Surrogate-model predictions

| Compound | Symmetry | Case | Functional | Remark | Result |
|---|---|---|---|---|---|
| 4H-SiC | No. 186 | Co interstitial next to the Mn interstitial (Co(i)–Mn(i)) | surrogate HSE06 hybrid DFT | shallow levels aren't counted | (0/+1) charge transition level above the VBM 2.25 eV |
| monoclinic HfO2 | - | Re substituting for Hf next to the Cu interstitial (Re(Hf)–Cu(i)) | surrogate HSE06 hybrid DFT | shallow levels aren't counted | (−3/−2) charge transition level above the VBM 5.41 eV |